Estimated by a model fitted to DFT

compound, case, theory, result
monoclinic HfO2, one F atom in an interstitial position immediately neighbouring a single P atom replacing Hf, ML-estimated HSE06, binding energy (Fermi level at the conduction band's bottom) -0.1 eV
α-Al2O3, substitutional La on the Al site as a nearest neighbour of Se occupying one O site, ML-estimated HSE06, pair binding energy at total charge +1 0.79 eV